Compound & Symmetry & Method & R at λ = 550 nm [%] \\
\hline
Ca$_{4}$AgZn$_{2}$ & I4/mmm & ML-r2SCAN meta-GGA & 65.5 \\
Ba$_{5}$Cu$_{4}$Ga & P4/mmm & ML-r2SCAN meta-GGA & 42.0 \\
In2P & P-3m1 & ML-r2SCAN+rVV10 & 62.3 \\
SrMgNiZn & R3m & ML-r2SCAN meta-GGA & 59.9 \\